At the ML-r2SCAN+rVV10 level, the Al(110) (Fm-3m)/BaO(100) (Fm-3m) interface (remark: this method failed a lab check) shows a work of separation W_sep of 1.18 J/m².

At the ML-r²SCAN level, K2 O7 Sr3 Zn3 [Cm] (remark: without LO-TO splitting) shows a highest phonon wavenumber at q = 0 (without LO–TO splitting) of 592 1/cm.

At the ML-r²SCAN level, B4 Co6 Cr1 Tb3 Zn1 [P6_3/mmc] shows an electron-phonon resistivity at 300 K of 65 μΩ-cm.

At the ML-r2SCAN+rVV10 level, two-layer PtSO3(H2O) (remark: this method failed a lab check) shows an ideal work of separation of 0.512 J/m².

At the ML-r2SCAN+rVV10 with HSE06 band edges level, K(110) on Zr-ended CaZrO3(010) (orthorhombic perovskite structure) shows an electron injection barrier of 0.71 eV.

At the ML-HSE06+SOC level, InAs0.875Sb0.125/Al0.9375Ga0.0625As on In0.3125Al0.6875Sb(001) (remark: this method failed a lab check) shows a valence band offset of InAs0.875Sb0.125 with respect to Al0.9375Ga0.0625As of 0.18 eV.

At the ML-HSE level, the Zr_Sc defect in O4 Sc1 Ta1 [P2/c] (remark: further charges may be stable) shows an E(+1/0) - E_VBM of 5.22 eV.

According to ML-r2SCAN+rVV10, amorphous Zr–Pb–O–N (33.3 at.% Zr, 11.1 at.% Pb, 11.7 at.% O and 44 at.% N) (remark: a learned potential made the glass) has a density of 6.22 g/cc.

According to ML-r²SCAN, CaMnZnP2 [P21/c] has a predicted bandgap energy of 0.94 eV.

At the ML-r2SCAN+rVV10 level, amorphous Zr89Al8Mg3 oxide (remark: a learned potential made the glass) shows a formation energy E_f of -3.62 eV/atom.

At the ML model of a dielectric-dependent hybrid+SOC level, the β-In0.5Ga1.5O3/β-Ga2O3 heterojunction on β-Al0.25In0.25Ga1.5O3(010) (remark: this method failed a lab check) shows a valence band offset of β-In0.5Ga1.5O3 with respect to β-Ga2O3 of 0.02 eV.

At the ML-r2SCAN+rVV10 with HSE06 band edges level, Pb(001) on YAlO3(100) (orthorhombic perovskite structure) shows an electron injection barrier of 3.21 eV.

According to ML-r²SCAN, Ba6AgN [R-3] has a modulus of rigidity (G) of 6.0 GPa.

At the ML-r2SCAN+rVV10 with HSE06 band edges level, an AlP(110) (F-43m)/AgYTe2(100) (P-42_1m) junction, fit 2 shows a valence band offset of AlP with respect to AgYTe2 of -0.94 eV.

At the ML-r2SCAN+rVV10 level, Br1 La2 N1 [R-3m] shows a plasma frequency ωp of 3.10 eV.

According to ML-r2SCAN+rVV10, the VN(100)–single-layer MoTe2 interface has an unrelaxed work of separation W_sep of 0.61 J/m².

At the ML-r²SCAN level, Mn1 Sn3 V12 [Pmmm] shows a predicted bandgap energy of 0.00 eV.

According to ML-r2SCAN+rVV10, amorphous La–Zr–Sc–O (35.1 at.% La, 2.8 at.% Zr, 1.6 at.% Sc and 60.6 at.% O) (remark: a learned potential made the glass) has a formation energy E_f of -3.68 eV/atom.

At the ML-HSE06+SOC level, the In0.125Ga0.875N/In0.0625Ga0.9375N heterojunction on AlN(0001) (remark: this method failed a lab check) shows a valence band offset of In0.125Ga0.875N with respect to In0.0625Ga0.9375N of 0.09 eV.

According to ML-r2SCAN+rVV10, SrGaAlTe4 [P4/nbm] has an electron effective mass of 0.254 m_0.

At the ML-r2SCAN+rVV10 with HSE06 band edges level, the interface between TiN(001) and Si2N2O(110) shows an electron injection barrier of 3.67 eV.

According to ML-r2SCAN+U and HSE06, Mn1 Na1 O6 Si2 [C2/c] has an electronic dielectric constant of 3.18.

At the ML-r2SCAN+rVV10 level, In1 Te3 Ti1 [P2_1/m] (remark: without LO-TO splitting) shows a highest phonon wavenumber at q = 0 (without LO–TO splitting) of 238 1/cm.

According to ML-HSE, Ga1 Si1 Te1 [Pnnm] has a predicted bandgap energy of 1.37 eV.